Estimated by a model fitted to DFT

When Pd_i with charge +2 in SiO2 (space group P3221) (α-quartz) is calculated with ML-estimated r2SCAN, the migration barrier is 0.58 eV.

We ran ML-HSE06 on Sn in place of one B atom beside Sc in place of one B atom in c-BN (remark: shallow levels aren't counted) and found that its transition level above valence band (+1/-1) is 4.95 eV.

We ran estimated HSE06 on a complex of substitutional As on the O site and the Si_Al substitutional defect at nearest-neighbour separation in rhombohedral perovskite LaAlO3 and found that its binding energy (positive if they attract) (As_O(+5) + Si_Al(+1) → As_O–Si_Al(+6)) is -0.48 eV.

We ran surrogate HSE06 on the nearest-neighbour configuration of the Re_Hf substitutional defect and a vacant O site in HfO2 (space group Pca21) (remark: shallow levels aren't counted) and found that its ε(-3/-4) − E_V is 5.53 eV.

We ran surrogate HSE06 on mobile interstitial Br in the +3 charge state in quartz-type GeO2 and found that its hopping barrier for long-range diffusion is 0.99 eV.

When a complex of Cl in place of one O atom and substitutional Ta on the Sc sublattice in bixbyite Sc2O3 is calculated with estimated HSE06, the complex binding energy for total charge 0 is 0.86 eV.

We ran surrogate HSE06 on interstitial Mn atoms in the +2 charge state in α-Al2O3 and found that its diffusion barrier is 3.44 eV.

When B on Si's site next to interstitial Cu in 3C-SiC is calculated with estimated HSE06, the binding energy for E_F pinned at the valence band's top is 1.11 eV.

We ran surrogate HSE06 on the Na_Sr substitutional defect paired with As on the Sr sublattice at nearest-neighbour distance in tetragonal SrTiO3 (remark: shallow levels aren't counted) and found that its +2/0 level below the conduction band minimum is 1.93 eV.

We ran ML-estimated HSE06 on H on Ge moving with a neighbouring V_Ge with charge 0 in germanium and found that its migration barrier is 1.31 eV.

We ran ML-estimated r2SCAN on As_i^0 in WS2 (bulk 2H) and found that its migration enthalpy is 0.74 eV.

We ran surrogate r2SCAN on Ni_int with charge 0 in SiGe (space group F-43m) (ordered zinc-blende) and found that its migration energy is 0.44 eV.

When a single In atom replacing Al and a single Fe interstitial on neighbouring sites in wurtzite AlN (space group P63mc) is calculated with ML-HSE06, the binding energy of the 0 complex is 0.16 eV.

When a pair made of interstitial vanadium and interstitial vanadium in wurtzite GaN is calculated with ML-predicted DFT-HSE06, the binding energy E$_b$ (vanadium$_{\mathrm{i}}^{2+}$ + vanadium$_{\mathrm{i}}^{2+}$ → (vanadium$_{\mathrm{i}}$-vanadium$_{\mathrm{i}}$)$^{4+}$, positive if bound) is -0.88 eV.

When P in place of one O atom beside a N atom occupying an O site in rutile SnO2 is calculated with ML-HSE06, the binding energy (positive if they attract) (between neutral defects) is 1.14 eV.

When interstitial Cr next to interstitial N in Si-I is calculated with ML-predicted HSE06 (remark: shallow levels aren't counted), the transition level above valence band (+1/0) is 0.42 eV.

When the Ge_La-Ni_i pair in hexagonal La2O3 is calculated with ML-HSE06, the binding energy for Ge_La(+1) + Ni_i(+2) → Ge_La–Ni_i(+3) is 0.55 eV.

We ran ML-predicted HSE06 on substitutional In on the Zr site adjacent to the O_i defect in HfZrO4 (space group Pc) (an ordered alloy) and found that its binding energy of the complex formed via In_Zr(-1) + O_i(+2) → In_Zr–O_i(+1) is 0.72 eV.

We ran ML-estimated HSE06 on the B-on-Zr substitution adjacent to a single Na interstitial in monoclinic ZrO2 (space group P21/c) (remark: shallow levels aren't counted) and found that its CBM-referenced depth of ε(0/-1) is 0.38 eV.

When F on the O site paired with a O vacancy with charge +3 in anatase TiO2 is calculated with surrogate r2SCAN, the hopping barrier for long-range diffusion is 1.27 eV.

When Ge on Ga's site next to Zn on In's site in crystalline InGaZnO4, with Ga and Zn ordered in rows is calculated with estimated HSE06, the pair binding energy (Ge_Ga(+1) + Zn_In(-1) → Ge_Ga–Zn_In(0)) is 0.37 eV.

We ran ML-predicted HSE06 on W_Y + V_Y complex in charge state 0 in YOF (space group R-3m) (rhombohedral) and found that its energy barrier for diffusion (excluding formation) is 3.57 eV.

When the nearest-neighbour configuration of substitutional N on the P site and C occupying one Ga site in 3C-GaP is calculated with ML-HSE06, the energy lowering upon pairing, C_Ga(0) + N_P(0) → C_Ga–N_P(0) is 0.56 eV.

We ran surrogate r2SCAN on vacancy-assisted As on O sites (with V_O), q = -1 in Ga2O3 (β-phase) and found that its migration barrier is 3.7 eV.